Estimates, from a fitted model

Columns: ML-estimated Debye temperature [K]; ML-estimated Young's modulus [GPa]; ML-estimated melting temperature [K]; ML-estimated bulk modulus K [GPa]; ML-estimated total thermal conductivity [W/(m K)]
terbium manganese zinc oxide Tb2MnZnO6 = 427 190 1854 180 2.21
KFe2P2 = 341 90 1404 49 7.0
La4 O5 P5 = 346 110 1824 90 3.44
TaSe1.49Te0.51 = 175 64 1505 48 5.3
Li0.88Nb3N3.73O0.27 [P63/mcm] = 513 340 2286 250 15.3
zirconium tin vanadium sulfide Zr0.8Sn0.2V1.58S0.39 = 384 190 1917 160 4.21
Fe-Pd compound Fe2.6Pd0.4 = 395 180 1611 150 51
Ta3Pt = 272 290 2622 260 9.0
La-Cd-Pd compound LaCdPd = 193 66 1265 69 14.0
As1 B2 Ir5 = 269 220 1668 280 10.6
barium neodymium nitride BaNd2N4 = 293 110 1600 90 2.49
Sc3Co7 = 375 150 1514 140 18.7
HFe2B2C = 658 260 1433 190 17.1
Al0.31In0.69As0.2Sb0.8 = 231 63 966 53 3.16
aluminum zinc gallium sulfide AlZnGaS4 = 356 77 1477 54 3.33
Cd1 Ho1 O1 P1 = 314 130 1811 100 3.19